Estimates, from a fitted model

# ML-estimated volume per atom [Å³ per atom]; ML-estimated thermal conductivity k [W/(m K)]
Mn0.25Fe0.75: 11.93 26.2
Mn₂Zn₀.₈₅Be₀.₁₅As₂: 19.44 4.25
V₃Bi₄: 23.0 2.21
NaNdO₂: 15.16 3.61
Ba₈Tl₁₀In: 36.1 4.26
Ag3CrF6: 13.68 0.72
Ba₃GaO₄Cl: 19.29 1.54
FePH₇CNO₅: 8.73 1.49
O6SbSr2Yb: 13.71 3.23
Pb₂PrCu₃O₇: 13.41 2.48
Sr₂V₂TeC₂O₁₀: 13.69 1.51
NdSSn: 25.4 10.7
K₃GaSi₃O₉: 15.01 2.13
Ce₀.₅Gd₄.₅Co₃: 23.4 2.57
Ir3Ag2S2: 16.60 4.32
Cd2CO3F2: 12.10 2.01
Eu₂SMo₆H₃₆O₄₂: 10.41 1.79
KGdHgS₃: 25.7 1.02
NdSeO₂: 17.22 3.23
Ag₈Bi₇C₁₂Pr₂₁: 23.9 3.02
Zn₃SbS₄: 21.6 1.77
Cs₂MnAs₂H₂O₈F₂: 16.00 1.15
Ni₂C₅Br₄O₂: 22.2 3.53
Sr₂As₇Br: 26.5 0.97